Values estimated by a neural network for known or invented materials (not calculations)

Compound; Symmetry; Functional; Remark; Result
CaCu7Si11Pt3O40; #2; ML-r2SCAN; -; formation energy -1.91 eV/atom
La5Sb3W; I4/mmm; ML-r²SCAN+rVV10; -; formation energy -0.93 eV/atom
a-In2O3–Ga2O3–SnO2 (50.9 mol% In2O3, 27.7 mol% Ga2O3, 21.4 mol% SnO2); -; ML-r²SCAN+rVV10; a learned potential made the glass; density 6.42 g/cm³
amorphous Hf41Al33Zr26 oxide; -; ML-r²SCAN with HSE06's shift; "a learned potential made the glass; this method failed a lab check"; estimated Tauc gap 5.41 eV
InSb3O6; #206; ML-r²SCAN+rVV10; -; estimated band gap 2.28 eV
Ru (0001)/MgGa2O4 (001) (spinel structure) interface; -; ML-r²SCAN+rVV10 with HSE06 band edges; -; electron barrier 1.62 eV
Pb3Ti/ZrO2 interface; -; ML-r2SCAN; a learned potential made the glass; unrelaxed work of separation 1.00 J/m²
HgBe4I10(310) surface; #82; ML-r²SCAN+rVV10; -; ionization potential 6.34 eV
Y4SiN4; #63; ML-r2SCAN; -; estimated band gap 0.00 eV
a-Ga10Si18Te34Se38 (at.%); -; an ML model of a learned potential; -; density 4.20 g/cm³
Sb (0001)/monolayer MoTe2 contact; -; ML-r²SCAN+rVV10; -; unrelaxed work of separation 0.27 J/m²
WC/CdTe (001) Schottky contact; -; ML-r2SCAN; -; interface energy 2.64 J/m²
BiNi2SnO6(100) surface; #4; ML-r2SCAN; -; surface energy 0.92 J/m2
a-(GeO2)0.73(BaO)0.27; -; ML-r²SCAN+rVV10; a learned potential made the glass; density 4.58 g/cm³
Gd4Hf3ZrB16(01-12) surface; #160; ML-RPBE; -; adsorption energy of N by RPBE -1.61 eV
FrK2Br3; P1; ML-r²SCAN+rVV10; -; hole mass 4.4 m_e